Rough figures, taken from calculations and perturbed at random

formula	space group	case	method	remark	result
monoclinic HfO2	-	interstitial N	approximate HSE06	N_i can rearrange into a lower defect	0/-1 level, VBM-referenced 2.96 eV
4H-SiC	P63mc	As_Si-Cl_C complex	approximate HSE06	-	binding energy associated with As_Si(+1) + Cl_C(+1) → As_Si–Cl_C(+2) 1.57 eV
diamond cubic Si	-	substitutional B on the Si sublattice paired with Sb in place of one Si atom	approximate HSE06	-	charge-neutral pair binding energy 1.98 eV
θ-Al2O3	-	interstitial H paired with the H_i defect at nearest-neighbour distance	approximate HSE06	-	binding energy (positive if they attract) (between neutral defects) 3.42 eV